## Lu2MoO6 [C2/c]
ML-HSE results
remark: without LO-TO splitting
top zone-centre optical mode: 907 cm⁻¹

## Zn8Mn4La [I4/mmm, tetragonal]
ML-r²SCAN results
remark: without LO-TO splitting
top zone-centre optical mode: 238 cm⁻¹

## WCoBa2O6 [P-1, triclinic], (001) slab, from the bulk band edges
ML-r²SCAN+U results
VBM depth below vacuum: 3.37 eV

## amorphous SiO2/HfO2 interface modified by an oxide layer of 75 at.% Mg and 25 at.% Zr on a cation basis
ML-r²SCAN results
remark: a learned potential made the glass; this method failed a lab check; the HfO2 is largely crystalline
threshold voltage shift: -0.279 V

## calcium titanate (010)/CaZnF4(001) stack
ML-r²SCAN+rVV10 with HSE06 band edges results
valence band offset (CaTiO3 relative to CaZnF4): 2.42 eV

## WTeSe [Pnnm, orthorhombic], (102) slab
ML-r²SCAN+rVV10 results
VBM depth below vacuum: 4.92 eV

## KTa0.75Nb0.25O3/La0.5Y0.5ScO3 heterojunction, coherently strained to (001)-oriented SrZr0.25Sn0.75O3
an ML model of a dielectric-dependent hybrid+SOC results
remark: this method failed a lab check
conduction band offset (La0.5Y0.5ScO3 relative to KTa0.75Nb0.25O3): 2.78 eV

## Ru(0001) on B-ended NbB2(0001) (aluminium diboride structure)
ML-r²SCAN+rVV10 results
remark: this method failed a lab check
work of separation: 4.94 J/m2

## TcMoY5C7 [Amm2, orthorhombic], (001) slab
ML-GGA-PBEsol results
surface formation energy: 1.53 J/m2

## CoZn2KF8 [Cmmm, orthorhombic]
ML-r²SCAN+U results
remark: without LO-TO splitting
top zone-centre optical mode: 556 cm⁻¹

## Ga4CrV7N4 [P63mc, hexagonal]
ML-r²SCAN results
bulk modulus B: 173 GPa

## SnMnGaAgTe4 [I-4, tetragonal], F_i defect
an ML model of the study of a defect (r²SCAN, against HSE06's band edges) results
remark: further charges may be stable
defect formation enthalpy at mid-gap E_F under the growth conditions most favourable to the defect: 0.51 eV